At the ML-r²SCAN+rVV10 level, Cs2OTeCl4 [Cmcm, orthorhombic] shows an estimated band gap of 3.76 eV.
At the ML-r²SCANh level, Ba2NaBiSn4O12 [Amm2] (remark: without LO-TO splitting) shows a highest zone-center phonon frequency of 740 cm-1.
According to ML-r²SCAN+rVV10, a-Ge9As13Sb22S56 (at.%) (remark: a learned potential made the glass) has a density of 3.66 g/cm³.
According to ML-DFT (r2SCAN), MoHf3Ni8 [R3m, rhombohedral] has a plasma frequency of 2.46 eV.
According to ML-DFT (r2SCAN), Zr5AuSb3 (11-22) [P6_3/mcm, hexagonal] has a work function of 3.84 eV.
According to ML-r²SCAN+rVV10, BeGaSiP3 [P222_1, orthorhombic] has a hole mass of 0.48 m_e.
At the ML-r²SCAN+rVV10 level, the Mo (110)/1L HfS2 junction shows a unrelaxed work of separation of 2.07 J/m².
According to ML-r²SCAN+rVV10, CoAl (110) bonded to S-terminated Ti2SC (0001) (remark: this method failed a lab check) has a work of separation of 2.18 J/m².
At the ML-r²SCAN+rVV10 level, the Nb (100)/1L PtTe2 junction shows a unrelaxed work of separation of 3.28 J/m².
At the ML-DFT (r2SCAN) level, PrFeGe (001) [P4/nmm, tetragonal] shows a work function of 2.27 eV.
According to ML-r²SCAN+rVV10 with HSE06 band edges, the point defect V_Si in Ag2CdSiTe4 [I-42m, tetragonal] (remark: further charges may be stable) has a transition level above valence band (0/-1) of 0.68 eV.
According to ML-DFT (r2SCAN), a-(Al2O3)0.55(ZnO)0.264(TiO2)0.186 (remark: a learned potential made the glass) has a static dielectric constant of 10.8.
According to ML-DFT (r2SCAN), a-(GeO2)0.889(Y2O3)0.05(Al2O3)0.033(Sc2O3)0.028 (remark: a learned potential made the glass) has a formation energy of -2.33 eV/atom.
At the ML-DFT (r2SCAN) level, YTi2N3 [P-3m1, trigonal] shows a shear modulus of 174 GPa.
According to ML-DFT (r2SCAN), Zr3SiPb2O10 [P-6c2, hexagonal] has a formation energy of -2.94 eV/atom.
At the ML-DFT (r2SCAN) level, ordered Ca0.5Sr0.5O [R-3m, rhombohedral] shows a bulk modulus of 102 GPa.
At the ML-DFT (r2SCAN) level, LiCuAl2Te4 [C2/c] shows a mean electron effective mass of 0.44 m_e.
At the ML-r²SCAN+rVV10 with HSE06 band edges level, the InGaN2 (100) [wurtzite (11-20)]/LiO (0001) interface shows a valence offset (film less substrate) of 0.62 eV.
At the ML-r²SCAN+rVV10 level, a-Si0.52Al0.48O1.581N0.119 (remark: a learned potential made the glass) shows a Young's modulus of 106 GPa.
According to an ML model of a dielectric-dependent hybrid + spin-orbit coupling, β-Al0.5In0.25Ga1.25O3/β-Al1.5Ga0.5O3 on β-Al1.25Ga0.75O3(001) (remark: this method failed a lab check) has a hole barrier from the first layer into the second of 0.42 eV.
At the ML-DFT-PBEsol level, Bi2TiWO8 [P222_1, orthorhombic] shows a formation energy of -2.09 eV/atom.
According to ML-DFT (r2SCAN), In2SnO4 [Fd-3m, cubic] has an electronic permittivity of 5.08.
According to ML-r²SCAN+rVV10, Cu2PF [P1, triclinic] has a plasma frequency of 2.66 eV.
According to ML-r²SCAN+rVV10 with HSE06 band edges, I-42d ZnGeP2(110) on R-3m RbYS2(10-14) has a valence offset (film less substrate) of 1.12 eV.
According to ML-DFT (r2SCAN), Lu4Al8Ga4N2O21 [P-3, trigonal] has an electronic permittivity of 3.44.
At the ML-r²SCAN+rVV10 with HSE06 band edges level, Ni (111) bonded to CeO2 (110) shows an electron barrier of 0.90 eV.
At the ML-r²SCAN with HSE06 band edges level, the point defect Sb_Sn in Li2CaSnS4 [I-4, tetragonal] (remark: further charges may be stable) shows a transition level above valence band (0/-1) of 2.47 eV.
According to ML-hybrid DFT (HSE06), the (111) surface of CuTiF6 [P-1] (from the bulk band edges) has an ionization energy of 9.79 eV.
According to ML-r²SCAN+U and HSE06, BaFe2AsO6 [P1, triclinic] has an electronic permittivity of 4.33.
According to an ML model of the study of adsorption in HSE06+D4 (starting from r²SCAN's structures), Nb6Ru2Al (20-1) [C2/m, monoclinic] has an adsorption energy of O by HSE06+D4 of -2.45 eV.
According to ML-r²SCAN+rVV10, a-N65B28H7 (mass density 2.595 g cm⁻³) (remark: a learned potential made the glass) has a Young's modulus of 292 GPa.
According to ML-DFT (r2SCAN), Al3Zn2Ga3Sn2 [P2_1/m, monoclinic] has a phonon-limited resistivity at 300 K of 16.4 μΩ cm.